Machine-learning estimates, not calculations

bulk 2H-WS2, O_S substitution beside an Al_W substitution / estimated HSE06 / complex binding energy, Al_W(-2) + O_S(0) → Al_W–O_S(-2): 0.35 eV
zinc-blende GaAs, Cd on Ga's site next to a vacancy of Ga / ML-estimated HSE06 / stabilization energy of the pair in Cd_Ga(-1) + v_Ga(0) + h⁺ → Cd_Ga–v_Ga(0): 0.84 eV
4H-SiC, B on C's site next to Mn on C's site / ML-predicted HSE06 (remark: shallow levels aren't counted) / -1/-2 ionization level above the VBM: 2.73 eV
wurtzite GaN, nearest-neighbour configuration of Fe at a site normally held by Ga and a single Na atom replacing Ga / estimated HSE06 (remark: shallow levels aren't counted) / transition level for -1/-2 relative to the VBM: 1.32 eV
diamond-cubic Ge, nearest-neighbor pair of a C_i interstitial and carbon on the germanium site / surrogate HSE06 / fixed-charge binding energy (q = 0): 1.49 eV
hafnon, HfSiO4, nearest-neighbor pair of niobium on the silicon site and sodium replacing a silicon atom / ML-estimated HSE06 / association energy for Na_Si(-3) + Nb_Si(+1) → Na_Si–Nb_Si(-2): 1.16 eV
hexagonal La2O3, single C atom replacing La and the Ni_i defect on neighbouring sites / ML-predicted HSE06 (remark: shallow levels aren't counted) / -3/-4 level, VBM-referenced: 4.34 eV
beta-Si3N4 (P63/m), Mg on the Si sublattice in the first coordination shell of the Ag_Si substitutional defect / estimated HSE06 (remark: shallow levels aren't counted) / transition level above valence band (0/-1): 0.96 eV
polar orthorhombic HfO2 (Pca21), nearest-neighbor pair of a Hf interstitial and As replacing an O atom / ML-HSE06 (remark: shallow levels aren't counted) / transition level above valence band (+7/+5): 1.41 eV
wurtzite AlN (P63mc), Lu on Al's site next to O on N's site / surrogate HSE06 / binding energy when E_F lies at the conduction band's bottom: 0.92 eV
zinc-blende GaP (F-43m), Se on the P sublattice as a nearest neighbour of the Se-on-P substitution / ML-predicted HSE06 / reaction energy gain for Se_P(+1) + Se_P(+1) → Se_P–Se_P(+2): -0.36 eV
alpha-Al2O3 (R-3c), nearest-neighbor pair of a Li_i interstitial and Hf in place of one Al atom / estimated HSE06 / binding energy of the complex formed via Hf_Al(-1) + Li_i(-1) → Hf_Al–Li_i(-2): 1.78 eV